Machine-learning estimates, not calculations

CeO2 (111) covered by Ca2AsI (0001) by surrogate r2SCAN+rVV10 → work of separation (WoS) 0.17 J m⁻²
Mo (100) covered by PdHg (101) by surrogate r2SCAN+rVV10 → work of separation (WoS) 3.23 J m⁻²
Fm-3m Ag(110) on P4/mmm TaRu(110) by surrogate r2SCAN+rVV10 → work of separation (WoS) 2.81 J m⁻²
CuAlSe2 (110) covered by NaCl (110) by surrogate r2SCAN+rVV10 → work of separation (WoS) 0.69 J m⁻²
KBr (110) covered by ZrTe5 (021) by surrogate r2SCAN+rVV10 (remark: this method failed a lab check: work of separation) → work of separation (WoS) 0.18 J m⁻²
Cmcm SrSn(001) on I4/m Zr5Te4(110) by surrogate r2SCAN+rVV10 → work of separation (WoS) 0.8 J m⁻²
Sn (110) covered by SrAg5 (10-10) by surrogate r2SCAN+rVV10 → work of separation (WoS) 1.64 J m⁻²
Zr-terminated Zr2SnC (0001) with a Ni (001) overlayer by surrogate r2SCAN+rVV10 (remark: this method has passed no lab check, and failed one on pairs that react) → interfacial cleavage energy 4.85 J m⁻²
Cmc21 BaMgF4(010) on Ama2 Sr2SnS4(010) by surrogate r2SCAN+rVV10 → work of separation (WoS) 0.65 J m⁻²
Bi2Se3 (0001) covered by ZrSi2 (010) by surrogate r2SCAN+rVV10 (remark: this method failed a lab check: work of separation) → work of separation (WoS) 1.73 J m⁻²
LaGaO3 (100) with a Sr (111) overlayer by surrogate r2SCAN+rVV10 (remark: this method failed a lab check: a work of adhesion's change between two substrates) → interfacial cleavage energy 1.87 J m⁻²
Ta5N6 (10-10) covered by LuMg (100) by surrogate r2SCAN+rVV10 → work of separation (WoS) 5 J m⁻²
Cu(111) on ReB2(11−20) (rhenium diboride structure) by surrogate r2SCAN+rVV10 (remark: this method has passed no lab check, and failed one on pairs that react) → interfacial cleavage energy 3.88 J m⁻²
Fm-3m Co2MnSi(110) on Pnma LaCrO3(001) by surrogate r2SCAN+rVV10 (remark: this method failed a lab check: work of separation) → work of separation (WoS) 1.54 J m⁻²
K3Bi (10-11) covered by IrO2 (110) by surrogate r2SCAN+rVV10 (remark: this method failed a lab check: work of separation) → work of separation (WoS) 1.33 J m⁻²
Ag (111) covered by TiTe2 (0001) by surrogate r2SCAN+rVV10 → work of separation (WoS) 1 J m⁻²